Values estimated by a neural network for materials that may not exist (not calculations):

We ran ML-HSE06 with spin–orbit coupling on the Si1−xGex (x = 0.78125)/Si1−xGex (x = 0.8125) interface, pseudomorphic on Si(001) (remark: this method failed a lab check) and found that its valence-band offset (Si0.21875Ge0.78125 minus Si0.1875Ge0.8125) is -0.03 eV. We ran ML-r²SCAN on the (101) surface of C6H20BGaO (I-4) and found that its ionization potential (IP) is 6.32 eV. We ran ML-r²SCAN on La2ZrNi4Ge4 (Immm) and found that its heat of formation is -0.70 eV per atom. When V_Sb in CsAl3SnSb2 (Ama2) is calculated with ML-DD-RSH-CAM (remark: further charges may be stable), the (+1/0) CTL above the VBM is 0.43 eV. When Cr_In in orthorhombic AIS is calculated with ML-r2SCAN with HSE06 band edges (remark: further charges may be stable), the (0/−1) CTL above the VBM is 1.52 eV. We ran ML-r2SCAN+U on Mg2MnWO6 (P2_1/c) and found that its bulk modulus K is 146 GPa. We ran ML-r2SCAN with hybrid band edges on the Pr0.7Ga0.3O1.5–WS2 monolayer interface (remark: a learned potential made the glass; this method failed a lab check; 4f levels left out) and found that its conduction-band offset (Pr0.7Ga0.3O1.5 minus WS2) is 2.84 eV. When the (01-15) face of Y8GeSi3Te4 (R-3m) is calculated with ML-r2SCAN+rVV10, the surface formation energy is 0.92 J m⁻². We ran ML-r²SCAN on amorphous Al3Co14H76P7 (remark: a learned potential made the glass) and found that its density is 3.89 g/cm³. When an YIr2/c-BN(110) Schottky contact is calculated with ML-r2SCAN with HSE06 band edges (remark: this method failed a lab check), the barrier height ΦBn is 2.45 eV. We ran ML-r2SCAN+rVV10 with HSE06 band edges on a monoclinic TiO(20-1) contact on chalcopyrite MgGeAs2(100) (remark: this method failed a lab check) and found that its barrier height ΦBn is 0.88 eV. We ran ML-r2SCAN+rVV10 with HSE06 band edges on PbI2 monolayer contacted by NbC(100) (remark: this method failed a lab check) and found that its barrier height ΦBn is -0.47 eV. We ran ML-r2SCAN with HSE06 band edges on V_O in La2Cu2O2TeSe (P4mm) (remark: further charges may be stable) and found that its (+1/0) CTL above the VBM is 1.53 eV. When tetragonal ZnF2(110)/orthorhombic Cu2SnTe3(010) is calculated with ML-r2SCAN+rVV10 (remark: this method failed a lab check), the interface separation energy is 0.41 J m⁻². We ran ML-HSE on Mg2BeZnHg2Te2Se4 (P-1) and found that its estimated electronic band gap is 1.80 eV. When the Ta(110)–Nb-terminated aluminium diboride-structured NbB2(0001) interface is calculated with ML-r2SCAN+rVV10 (remark: this method failed a lab check), the work of interfacial separation per unit area is 5.48 J m⁻². When N migration by the vacancy mechanism in Ge2H5CN13O2 (P-1) (charge: 2, path: the easiest) is calculated with ML-r2SCAN on a learned potential's paths, the activation energy for migration is 0.97 eV. We ran ML-r2SCANh on Cd2Ti3O8 (C2/m) and found that its clamped-ion dielectric permittivity ε(∞) is 4.79. We ran ML-r2SCAN, quasi-harmonic to first order on MgCo2O4 (Fd-3m) and found that its αV/3 at 300 K (r2SCAN) is 4.7 ppm/°C. When amorphous Al59S9Sb16Te16 is calculated with ML-r2SCAN with HSE06's shift (remark: a learned potential made the glass; this method failed a lab check), the estimated Tauc bandgap Eg is 1.36 eV. When amorphous Sn0.86Ba0.08Zn0.06O1.86 is calculated with ML-r²SCAN (remark: a learned potential made the glass), the total dielectric constant (electronic + ionic) is 14.3. We ran ML-r2SCAN+rVV10 on the Na(110)–SiO2(110) (rutile type) interface (remark: this method failed a lab check) and found that its work of interfacial separation per unit area is 1.15 J m⁻². We ran ML-r2SCAN+rVV10 on PtS2 monolayer contacted by Fe(110) and found that its work per unit area to rigidly separate the interface is 2.03 J m⁻². We ran ML-r2SCAN and r2SCAN+rVV10 on In3AlS6 (R3m) and found that its clamped-ion dielectric permittivity ε(∞) is 6.55. When crystalline V3NbC4 on amorphous HfSiO4 is calculated with ML-r²SCAN (remark: a learned potential made the glass; this method failed a lab check), the effective work function is 4.63 eV. We ran ML-r2SCAN+rVV10 on the Pt3Sn(111)–orthorhombic perovskite-structured LaScO3(001) interface (remark: this method failed a lab check) and found that its work of interfacial separation per unit area is 1.28 J m⁻². We ran ML-r²SCAN on lanthanum metaborate (P-6c2) and found that its heat of formation is -2.95 eV per atom. We ran ML-r2SCAN+rVV10 on Zn4SeS3 (Pmn2_1) (remark: without LO-TO splitting) and found that its highest-frequency Γ mode without LO–TO splitting is 328 1/cm. When the La0.5Bi0.5Al0.5Sc0.5O3/LaScxIn1−xO3 (x = 0.75) interface, pseudomorphic on NdScO3(001) is calculated with an ML model of a dielectric-dependent hybrid with spin–orbit coupling (remark: this method failed a lab check), the valence-band offset (La0.5Bi0.5Al0.5Sc0.5O3 minus LaSc0.75In0.25O3) is 0.54 eV. When the (001) face of Tb2Al2Ga3 (Cmcm) is calculated with ML-r²SCAN, the work function is 3.94 eV. We ran ML-r2SCAN with HSE06 band edges on Zr2Pd on Ga2AsSb(110) (remark: this method failed a lab check) and found that its barrier height ΦBn is 0.04 eV. We ran ML-r2SCAN+rVV10 on the (116) face of PaHf2 (I4/mmm) and found that its surface formation energy is 2.10 J m⁻².